Values estimated by a neural network for possibly hypothetical materials.

ML-r2SCAN run on Au2 B1 Gd2 Ti2 V1 (space group No. 62) finished: shear modulus = 47 GPa
ML-r2SCAN run on Ge1 O4 Sr2 (space group No. 139), at T = 300 K finished: isotopically pure lattice thermal conductivity = 10 W/(m K)
ML-r2SCAN run on non-crystalline Al21.6Si6.9La5.8Y4.2O61.4 (remark: a learned potential made the glass) finished: formation energy = -3.3 eV/atom
ML-r2SCAN+rVV10 with HSE06 band edges run on Pt3Sn(111) on HfSiO4(101) (zircon structure) finished: electron barrier = 4.2 eV
ML-r2SCAN+U run on I6 K2 Na1 U1 (space group No. 146) finished: energy of formation = -1.5 eV/atom
ML-r2SCAN+rVV10 run on Cu3 S1 Te3 V1 (space group No. 160) finished: hole mass = 0.5 m_e
ML-HSE06 run on Na1 S8 Sc1 Zn6 (space group No. 71) finished: energy of formation = -1.1 eV/atom
ML-HSE06 run on Mg1 O4 Te1 (space group No. 30), (010) slab, from the bulk band edges finished: ionization energy = 9.3 eV
ML-PBEsol run on C10 La4 Y1 (space group No. 69), (111) slab finished: surface energy = 0.8 J/m2
ML-r2SCAN with hybrid band edges run on amorphous Ge0.9Hf0.1O1.22N0.52 on Si3Ge (remark: a learned potential made the glass; this method failed a lab check) finished: electron barrier = 0.6 eV
ML-r2SCAN with HSE06 band edges run on BaGe6/GaN(000-1) interface (remark: this method failed a lab check) finished: electron barrier = 1.4 eV
ML-r2SCAN+rVV10 run on Ba1 Ga2 Sb2 (space group No. 62), at T = 300 K finished: isotopically pure lattice thermal conductivity = 2.1 W/(m K)
ML-HSE06 run on Cr6 Ga1 O24 Rb3 Sn2 (space group No. 2) finished: electronic permittivity = 3.2
ML-HSE06 run on Ba16 Hf1 O48 Sn15 (space group No. 87) finished: energy of formation = -2.3 eV/atom
ML-r2SCAN+rVV10 on a learned potential's paths run on Cd7 Mg1 Te8 (space group No. 216), migration of the Te interstitial, path: the easiest finished: migration barrier = 0.2 eV
ML-r2SCAN with hybrid band edges run on Y0.9La0.1O1.5 on top of 4H-SiC (remark: a learned potential made the glass; this method failed a lab check) finished: electron barrier = -0.1 eV
an ML model of the study of adsorption in HSE06+D4 (starting from r2SCAN+rVV10's structures) run on LiZrIrSn (space group F-43m), (110) surface finished: adsorption energy of O by HSE06+D4 = -1.9 eV
ML-r2SCAN+rVV10 with HSE06 band edges run on tetragonal RuIn3(100)/monoclinic Zn3Mo2O9(10-2) heterointerface finished: valence offset (film less substrate) = 2.9 eV
ML-r2SCAN+rVV10 with HSE06 band edges run on Ga4Sb3As (space group I-42m), Si on Ga's site (remark: further charges may be stable) finished: transition level above valence band (+1/0) = 0.9 eV
ML-r2SCAN run on Al1 Cu1 Se4 Zr1 (space group No. 74), at T = 300 K finished: isotopically pure lattice thermal conductivity = 2.7 W/(m K)
ML-r2SCAN with HSE06 band edges run on Ga7 N8 Sc1 (space group No. 8), Fe-on-Sc substitution (Fe(Sc)) (remark: further charges may be stable) finished: transition level above valence band (0/-1) = 3.1 eV
ML-PBEsol run on Mn1 Mo3 (space group No. 223), (111) slab finished: work function = 4.2 eV
ML-r2SCAN+rVV10 run on tetragonal Sr3Ti2O7(001) covered by tetragonal CuAlSe2(101) (remark: this method failed a lab check) finished: work of separation = 0.7 J/m²
ML-HSE06 run on NbCaO5 (space group P1) finished: predicted band gap = 3.5 eV